Estimated by a model fitted to DFT

We ran estimated HSE06 on a Re_Ga-Mo_Ga pair in wurtzite gallium nitride (space group P6_3mc, hexagonal) and found that its pairing energy for neutral pair from neutral constituents (energy released on pairing) is 0.7 eV.
We ran ML-estimated HSE06 on a F_Si-B_Si pair in diamond cubic silicon and found that its pairing energy for B_Si′ + F_Si^••• → (B_Si-F_Si)^•• (energy released on pairing) is 1.6 eV.
When C on Zr's site next to interstitial O in monoclinic ZrO2 (space group P21/c) is calculated with ML-predicted HSE06, the pairing energy for C_Zr^• + O_i^•• → (C_Zr-O_i)^••• (energy released on pairing) is 0.94 eV.
We ran ML-HSE06 on a La_Hf-F_O pair in m-hafnium oxide (remark: shallow levels aren't counted) and found that its E_CBM - E(0/2−) is 0.09 eV.
We ran ML-estimated HSE06 on As on O's site next to Be on Zr's site in ZrSiO4 (space group I41/amd) and found that its pairing energy for As_O^••• + Be_Zr′′ → (As_O-Be_Zr)^• (energy released on pairing) is 4.58 eV.
When B on C's site next to Re on C's site in 3C-SiC (space group F-43m) is calculated with ML-estimated HSE06 (remark: shallow levels aren't counted), the E(2+/1+) - E_VBM is 1.39 eV.
When a Li_Zn-La_Zn pair in wurtzite zinc oxide is calculated with surrogate HSE06, the pairing energy for Fermi level at the conduction band minimum (energy released on pairing) is 0.64 eV.
We ran ML-HSE06 on an In_Ga-Al_Ga pair in zinc-blende gallium arsenide (space group F-43m, cubic) and found that its pairing energy for Al_Ga^× + In_Ga^× → (Al_Ga-In_Ga)^× (energy released on pairing) is -0.01 eV.
We ran ML-r2SCAN on C_i migration in β-silicon nitride (net charge 0) and found that its migration barrier is 1.1 eV.
We ran surrogate r2SCAN on Mn_i migration in zinc-blende ZnTe (singly positive) and found that its migration barrier is 0.62 eV.
When Cd on Si's site next to interstitial O in alpha-quartz SiO2 (space group P3221) is calculated with ML-estimated HSE06, the pairing energy for neutral pair from neutral constituents (energy released on pairing) is 2.15 eV.
We ran ML-estimated HSE06 on a Ca_B-C_N pair in h-boron nitride (remark: shallow levels aren't counted) and found that its E_CBM - E(0/1−) is 2.54 eV.
We ran surrogate HSE06 on a Li_i-As_S pair in 2H-tungsten disulfide and found that its pairing energy for As_S′ + Li_i^• → (As_S-Li_i)^× (energy released on pairing) is 0.59 eV.
When a Ti_Ge-Si_Ge pair in α-quartz germanium dioxide (space group P3_121, trigonal) is calculated with surrogate HSE06 (remark: shallow levels aren't counted), the E(1+/0) - E_VBM is 0.42 eV.
When a V_P-O_P pair in zinc-blende indium phosphide is calculated with estimated HSE06, the pairing energy for O_P^• + V_P^• → (O_P-V_P)^•• (energy released on pairing) is 0.16 eV.
We ran ML-predicted HSE06 on a V_Hf-V_Hf pair in HZO (space group Pc, monoclinic) (ordered alloy phase) and found that its pairing energy for neutral pair from neutral constituents (energy released on pairing) is 1.47 eV.